Estimates, from a fitted model

Columns: ML-estimated maximum zone-centre phonon frequency [cm⁻¹]; ML-estimated bulk modulus [gigapascals]
Li3In3Sb4: 280 35
YMg3As3: 295 55
In2MnZnO6: 653 190
Na2PdSi2 [P-3m1]: 513 40
TiGeTe3: 290 34
monoclinic Sr2InAsO6 [C2/m]: 817 150
GeMo: 304 200
TaAg3S4: 405 24
Eu2Ru2Se7: 255 66
BaHf(GeO3)3: 925 100
NaFePHO5: 2181 78
TaTlSi3O9: 1187 67
MnCd2WO6: 780 140
Mg2As0.2V1.8O7: 993 90
CrSI: 372 19
YGa3(CoO3)4: 709 230